Surrogate-model predictions

ML-r2SCAN+rVV10 predicts that NbP(001) [I41md]/YCo5(0001) [P6/mmm] has a work of separation of 4.19 J/m^2.

ML-r2SCAN+rVV10 predicts that K2S3(010) [Cmc21]/NiSi3P4(100) [I-42m] has a work of separation of 0.97 J/m^2.

ML-r2SCAN+rVV10 predicts that I4/mmm NbPd3(101) on C2/m TaSb2(10-1) has a work of separation of 2.73 J/m^2.

ML-r2SCAN+rVV10 gives Rh(001) on Mo-ended MoB2(0001) (rhombohedral MoB2 structure) (remark: this method has passed no lab check, and failed one on pairs that react) a work of separation of 6.06 J/m^2.

ML-r2SCAN+rVV10 gives P63/mmc Mg(10-11) on R-3m Bi2Te2Se(0001) (remark: this method failed a lab check: work of separation) a work of separation of 0.78 J/m^2.

ML-r2SCAN+rVV10 gives Nb3Si2(100) [P4/mbm]/CaBr2(100) [Pnnm] (remark: this method failed a lab check: work of separation) a work of separation of 0.74 J/m^2.

ML-r2SCAN+rVV10 gives Ta5Si3(110) [I4/mcm]/Ni3C(01-12) [R-3c] a work of separation of 4.88 J/m^2.

ML-r2SCAN+rVV10 gives Ag2F(10-10) [P-3m1]/BiO2(111) [C2/c] (remark: this method failed a lab check: work of separation) a work of separation of 1.18 J/m^2.